Neural-network predictions for real and hypothetical materials.

ML-r2SCAN+rVV10 run on a-Sn25.9W4.3Zn2.6O67.2 (remark: a learned potential made the glass) finished: Young's modulus = 112 GPa
ML-r2SCAN run on Mn impurity in Al at T = 400 K finished: free energy of segregation to grain boundaries = -0.10 eV
ML-r2SCAN run on K2CsPuO6 (potassium cesium plutonium oxide) in Fm-3m finished: formation energy = -2.06 eV/atom
ML-r2SCAN run on Nb2Zn5Si3Pd2Ru4 in C2/m finished: plasma frequency = 2.97 eV
ML-r2SCAN run on Sc-Ni-Pt-Zn compound ScNiPtZn in I-4m2 finished: formation energy = -0.73 eV/atom
ML-HSE06 with spin-orbit coupling where it matters, over all directions run on Pb3TeO6 in C2/c finished: mean electron effective mass = 0.60 m_e
ML-r2SCAN run on Sr2GePd3Ga4 in Cmcm finished: predicted band gap = 0.00 eV
ML-r2SCAN run on crystalline Ta3NbN4/HfO2 (remark: a learned potential made the glass) finished: unrelaxed work of separation = 1.40 J/m²